Approximate values: calculated results with some random noise added.

Applied to the V3Sb(100) [Pm-3n]/TiSb2(110) [I4/mcm] interface, approximate r2SCAN+rVV10 gives the interfacial work of separation as about 2.70 J/m2.
The value we adopt for the approximate r2SCAN+rVV10 rigid work of separation of the NbC(100)/single-layer InSe junction is 0.71 J/m2.
The approximate HSE06 prediction for the binding energy Eb (neutral pair from neutral constituents, isolated defects minus complex) of the Li-vacancy pair (Li_Ga–V_O) in monoclinic Ga2O3 is 5.12 eV.
As for PbS(100) [Fm-3m] deposited on SrTiO3(100) [Pm-3m], the CBM of PbS relative to SrTiO3 with approximate r2SCAN+rVV10 with HSE06 band edges comes out at about -0.6 eV.
As for ZrRh3 on InGaP2(001) (remark: this method failed its lab check), the barrier height ΦBn with approximate r2SCAN with HSE06 band edges comes out at 0.91 eV.
For the S-S pair (S_C–S_C) in cubic diamond (C), the binding energy Eb (S_C′ + S_C′ -> (S_C–S_C)′′, isolated defects minus complex) expected from approximate r2SCAN is 2.92 eV.
The approximate HSE06 data give the binding energy Eb (neutral pair from neutral constituents, isolated defects minus complex) for Be on In's site next to P on In's site in zinc-blende InP (F-43m) as about 0.9 eV.
Question: For the In0.25Ga0.75As/GaAs(001) heterojunction with an interfacial C_As defect (at a coverage of 1.56 × 10¹⁴ atoms cm⁻²), what is the E_rel (As site, In0.25Ga0.75As interior, main interface site = 0) in approximate HSE06? Answer: 0.0 eV.
Checked the approximate HSE06 metastable E_CBM - E(1-/0) for the F-vacancy pair (F_O–V_Sr) in antiferrodistortive SrTiO3 (remark: sensitive to the host's soft mode; the perfect host can distort, which the reference lacks) and got about 3.28 eV.
Q: What is the approximate r2SCAN E(solute at interface) − E(solute in bulk In0.5Ga0.5P) for a substitutional Al impurity (Ga or In site) at the In0.5Ga0.5P/GaAs(001) interface (at a coverage of 1.56 × 10¹⁴ atoms cm⁻²)? A: about 0.1 eV.
Going by approximate dielectric-dependent hybrid + SOC, the CBM of BiGaO3 relative to BaTi0.75Ge0.25O3 for BaTi0.75Ge0.25O3/BiGaO3 on BaTi0.75Ge0.25O3(001) (remark: this method failed a lab check: barrier for electrons) should be about 0.64 eV.
Going by approximate r2SCAN with HSE06 band edges, the barrier height ΦBn for the WB2/InGaP2(110) interface (remark: this method failed its lab check) should be about 0.24 eV.
The approximate r2SCAN prediction for the free energy change per solute atom on segregation from the bulk to grain boundaries of Mg dissolved in Pd at 650 K is about -0.09 eV.
